# Surrogate-model predictions for possibly hypothetical materials (not simulated directly)

[ML-r²SCAN] Fe3ZnGa4 [I-43d, No. 220]: B = 111 GPa
[ML-r²SCAN] Ca4CuLiN2 [Amm2, No. 38]: B = 47 GPa
[ML-r²SCAN] Ge4MnRh5 [P4/mmm, No. 123]: B = 194 GPa
[ML-r²SCAN] Ba3Rh4Au2 [C2/m]: B = 66 GPa
[ML-r2SCAN+rVV10] BaCaY2O4 [P2/m]: B = 114 GPa
[ML-r2SCAN+U] BiNiF5 [C2/c, No. 15]: B = 79 GPa
[ML-r²SCAN] Y3Mg3RhPdPt [P-6, No. 174]: B = 83 GPa
[ML-r2SCAN+rVV10] BaCa3Fe [I4mm, No. 107]: B = 17 GPa
[ML-r²SCAN] Zr7Pd2In3 [Cmmm, No. 65]: B = 110 GPa
[ML-r²SCAN] Sr8PdCoAu2 [P2/m, No. 10]: B = 23 GPa
[ML-r²SCAN] CaRu2SbSi [I4mm, No. 107]: B = 105 GPa
[ML-r²SCAN] Au2BS3 [R-3, No. 148]: B = 34 GPa
[ML-r²SCAN] Tl2RhIn [P-3m1]: B = 59 GPa
[ML-r²SCAN] SnPt5Ag4 [P4/mmm, No. 123]: B = 172 GPa
[ML-r²SCAN] NdScSn [P63mc]: B = 62 GPa
[ML-r2SCAN+rVV10] PbF4 [I4/mmm, No. 139]: B = 33 GPa